Surrogate-model predictions (not first-principles results):

At the ML-r2SCAN level, CsCu4Sn2 (space group R-3m) shows a permittivity at 633 nm (ε2) of 9.1. According to ML-r2SCAN+rVV10 shifted to the HSE06 gap, La8H12C8SO2 (space group Pm) has a birefringence at 589 nm of 0.202. At the ML-r2SCAN level, tetragonal Al3VNi6Pt2 (space group P4/mmm, tetragonal) shows a density of 10.0 g/cm³. At the ML-r2SCAN level, Mn6Al5Au (space group Immm) shows a rms Fermi velocity of 3.84 ×10⁵ m/s. At the ML-r2SCAN level, tetragonal Ag2BaSiO4 (space group I-4, tetragonal) shows a mean phonon frequency of 316 cm-1. At the ML-r2SCAN level, triclinic Ba15Sr5Se8S12 (space group P-1, triclinic) (at 300 K) shows a four phonon percent of heat carrying phonons scattering of 6.4. At the ML-revTPSS level, cubic ScV2B2C (space group I-43m, cubic) shows a density of 4.88 g/cm³. At the ML-r2SCAN level, GdVAgBiO6 (space group R3c) shows an electron mass (in the ab plane) of 1.67 m_e.